Neural-network predictions for known or invented materials (not first-principles results):

With ML-r2SCAN shifted to the HSE06 gap, we obtain for Rb<sub>2</sub>AuAlH<sub>6</sub> in P2<sub>1</sub>/c a zero-frequency electronic refractive index of 1.80.

With ML-r2SCAN+rVV10 shifted to the HSE06 gap, we obtain for Ba<sub>3</sub>InScS<sub>6</sub> in R-3c a zero-frequency electronic refractive index of 2.36.